These calculated values have been blurred a little, so none is exact

approximate HSE06 gives N on O's site next to a vacancy of O in α-quartz SiO2 (P3221) (remark: N_O–v_O(+1) has rearranged away from the named sites; N_O–v_O(0) has rearranged away from the named sites) a (+1/0) CTL above the VBM of 3.91 eV.